Surrogate-model predictions for possibly hypothetical materials (not calculations).

1. Cu6TaNbSe8 in F-43m, F on Se's site: ML-DD-RSH-CAM (remark: further charges may be stable) transition level above valence band (+1/0) 1.7 eV
2. tetragonal Ag<sub>2</sub>BeGeSe<sub>4</sub> in I-4, N-for-Ge substitution: ML-r²SCAN with HSE06 band edges (remark: further charges may be stable) transition level above valence band (+1/0) 0.6 eV